Surrogate-model predictions

ML-estimated r2SCAN+rVV10 predicts that Fm-3m Pt(111) on Cmc21 Sr2Nb2O7(010) (remark: this method failed a lab check: work of separation) has a work of interfacial separation of 0.77 J m⁻². ML-estimated r2SCAN+rVV10 predicts that face-centered cubic Al(110) with a Cu3Au-type HfIr3(100) overlayer has a work of interfacial separation of 6.07 J m⁻².